Estimates, from a fitted model

For each compound: ML-estimated band gap [eV]; ML-estimated average volume per atom [Å³/atom]; ML-estimated characteristic Debye temperature [K]; ML-estimated bulk modulus [GPa]; ML-estimated melting temperature T_m [K]
LiVCoO$_{4}$: 2.14 10.5 520 100 1344
Hf$_{0.19}$Ti$_{0.81}$Se$_{2}$: 0.09 22 225 40.0 1392
Cd2GeSe4: 1.83 26 193 38.9 1126
K$_{2}$Sm$_{2}$Ge$_{3}$O$_{10}$: 4.65 14.8 402 83 1529
BaCl$_{2}$H$_{12}$O$_{6}$: 6.55 11.1 296 22.3 538
Li3AlO3: 7.19 9.4 773 89 1558
In$_{8}$Cu$_{2}$TeAs$_{4}$Se$_{5}$: 0.76 27 211 48.1 1151
Bi$_{2}$K$_{6}$Na$_{2}$Pb$_{7}$Se$_{20}$: 1.10 30 147 21.7 832
Na$_{6}$Cd$_{17}$Te$_{18}$S$_{2}$: 1.62 32 144 30.2 1046
CeCl0.94I0.06O (space group No. 129): 3.08 19.5 309 76 1841
V$_{2}$CdCuSe$_{7}$: 0.77 23 191 37.9 1010
In$_{2}$V$_{0.94}$Rh$_{0.06}$O$_{5}$: 1.65 11.7 453 172 1757
MnBiS$_{2}$I (space group C2/m): 1.44 26 179 35.4 1088
RuPbBrO$_{2}$: 1.19 17.8 201 59 1123
YSeBr: 3.09 30 190 25.1 1487
K$_{2}$GeSeO$_{6}$: 4.41 14.3 381 53 1143
Si$_{0.9}$Sn$_{0.1}$: 0.88 21 500 88 1342
K$_{1.222}$Ga$_{5.187}$Se$_{7.561}$S$_{0.03}$: 2.50 26 202 27.5 1142
DyZn$_{3}$P$_{3}$: 0.78 19.5 357 75 1551
Cd$_{3}$SnBi$_{8}$Te$_{4}$S$_{12}$: 0.85 27 180 40.4 1007
CsCrZnSe$_{3}$: 1.41 28 181 26.3 1286
Y2B(PO4)3: 7.97 12.1 545 103 1575
Sr$_{2}$LuSbO$_{6}$: 4.09 13.7 451 151 2499
Ag$_{3}$WClO$_{4}$: 2.81 16.1 155 58 940